The numbers that follow are not calculations or measurements: all are machine-learned estimates of what the specified method would give. Some random noise has been added.

The surrogate r2SCAN value of the relaxed interfacial work of separation for a layer of CuZn(110) on a substrate of rock salt-structured MgO(110) with sulfur at a coverage of 0.17 ML sandwiched between them (remark: not checked against measurements) is 1.2 J/m2.
The surrogate r²SCAN+rVV10 functional places the relaxed film-substrate work of separation for the Be(0001)/B-ended aluminium diboride-structured TaB$_2$(0001) junction incorporating sulfur impurities at 5.2e14 cm⁻² (remark: this method has passed no lab check, and failed one on pairs that react) at 0.3 J/m2.
According to surrogate r²SCAN+rVV10, the relaxed interfacial work of separation for Cr(110) in contact with A-type sesquioxide-structured La$_2$O$_3$(0001) across an interface containing sulfur at 1/4 monolayer coverage (remark: this method failed a lab check: a work of adhesion's change between two substrates) equals about 0.9 J/m2.
Turning to the interface between TiAl(101) and anti-CdI2-structured Ta$_2$C(01-12) containing nitrogen at 0.62 monolayer coverage (remark: not checked against measurements), the surrogate r2SCAN work of separation (relaxed, with the impurity staying on whichever surface gives the lower energy) amounts to 2.8 J/m2.
Next is a layer of W(110) on a substrate of anti-CdI2-structured Nb$_2$C(0001) with oxygen at an areal density of 10.6 nm^-2 sandwiched between them (remark: this method has passed no lab check, and failed one on pairs that react), where surrogate r²SCAN+rVV10 puts the relaxed interfacial work of separation at about 2.14 J/m2.
Note on a layer of Cu(111) on a substrate of Ta-ended ε-Fe2N-structured Ta$_2$N(0001) with a sheet density of 6.9e14 chlorine atoms per cm² sandwiched between them (remark: not checked against measurements): relaxed interfacial work of separation with surrogate r2SCAN is about 0.0 J/m2.
As for Ti-ended Mn5Si3-structured Ti$_5$Si$_3$(10-11) coated with Cu(111), with 4.9 atoms of boron per square nanometre at the boundary (remark: not checked against measurements), the film-substrate work of separation (including relaxation, with the impurity remaining on the surface where it is more stable) with surrogate r2SCAN comes out at 2.9 J/m2.
The surrogate r²SCAN+rVV10 prediction for the film-substrate work of separation (including relaxation, with the impurity remaining on the surface where it is more stable) of a layer of Pt(001) on a substrate of delafossite-structured PtCoO$_2$(11-20) with 5.8 atoms of chlorine per square nanometre sandwiched between them (remark: this method has passed no lab check, and failed one on pairs that react) is 1.38 J/m2.
Result for the Ni(001)-on-β-YF3-structured YF$_3$(111) interface carrying magnesium at 0.78 monolayer coverage (remark: this method failed a lab check: a work of adhesion's change between two substrates), surrogate r²SCAN+rVV10 level, relaxed interfacial work of separation: 0.98 J/m2.
The surrogate r²SCAN+rVV10 result for the interfacial work of separation (both surfaces relaxed, impurity retained by the one that binds it more strongly) of the CoAl(110)/rock salt-structured TiC(001) interface after the addition of 7.1 atoms/nm² of carbon (remark: this method has passed no lab check, and failed one on pairs that react) is 4.1 J/m2.
In the surrogate r2SCAN description of the interface between Rh(111) and Pt-ended delafossite-structured PtCoO$_2$(0001) containing 8.3 atoms/nm² of nitrogen (remark: not checked against measurements), the relaxed separation work (lower of the values for leaving the impurity on the film or on the substrate) is about 3.2 J/m2.
For Bi(0001) on ruthenium diboride-structured OsB$_2$(110) with phosphorus at 1.14 monolayer coverage between them (remark: not checked against measurements), the work of adhesion (energy per area to part the interface into relaxed surfaces, leaving the impurity where the energy is lower) expected from surrogate r2SCAN is 0.1 J/m2.
